Compound & Functional & Remark & ρ [g/cm³] \\
\hline
a-GaLuOx (Ga:Lu = 71:29) & ML-r2SCAN+rVV10 & a learned potential made the glass & 6.51 \\
a-Hf₀.₈₄Nb₀.₁₁Si₀.₀₅Ox & ML-r2SCAN+rVV10 & a learned potential made the glass & 8.56 \\
amorphous Co77Sr23 oxide & ML-r2SCAN+rVV10 & a learned potential made the glass & 5.22 \\
Co₀.₅₉B₀.₂₄Hf₀.₁₇ metallic glass & ML-DFT-r2SCAN & a learned potential made the glass & 10.15 \\